Machine-learning estimates, not calculations

formula; functional; remark; ideal work of separation [J/m2]
Cu(111)–Ta2B(101) (CuAl2 type) interface; surrogate r²SCAN+rVV10; this method has passed no lab check, and failed one on pairs that react; 3.9
cubic AlP(100) with a D022 NbGa3(001) overlayer; surrogate r²SCAN+rVV10; this method failed a lab check: work of separation; 2.4
rhombohedral Ba2NF(0001) with a hexagonal TaSi2(0001) overlayer; surrogate r²SCAN+rVV10; this method failed a lab check: work of separation; 1.5
hexagonal ZnS(0001)B with a trigonal Ni2In3(0001) overlayer; surrogate r²SCAN+rVV10; this method failed a lab check: work of separation; 0.7
fcc Rh(111) with a tetragonal NbPd3(001) overlayer; surrogate r²SCAN+rVV10; -; 5.4
orthorhombic Ta3N5(001) with a hexagonal Mo2GaC(0001) overlayer; surrogate r²SCAN+rVV10; this method failed a lab check: work of separation; 3.7
hexagonal perovskite Ba5Nb4O15(0001) with an α-Cr2O3(0001) overlayer; surrogate r²SCAN+rVV10; -; 1.5
P63/mmc Cr2AlC(0001) on R-3c Fe2O3(0001); surrogate r²SCAN+rVV10; this method failed a lab check: work of separation; 3.4
R-3m RbSmSe2(0001) on C2221 Y3TaO7(110); surrogate r²SCAN+rVV10; -; 0.4
cubic ScAuSn(110) with a bcc K(110) overlayer; surrogate r²SCAN+rVV10; this method failed a lab check: work of separation; 1.2
orthorhombic Ru2Si(100) with a CsCl-type TmTl(110) overlayer; surrogate r²SCAN+rVV10; -; 3.6
α-Al(110) with a cubic AcH2(110) overlayer; surrogate r²SCAN+rVV10; -; 1.1